Machine-learning estimates, not calculations

Task: estimate the ML-predicted HSE06 result for the complex formed by oxygen-site nitrogen and a hafnium-site vacancy in ferroelectric orthorhombic HfO₂ (remark: shallow levels aren't counted).
Answer: transition level below conduction band (0/-1) 3.58 eV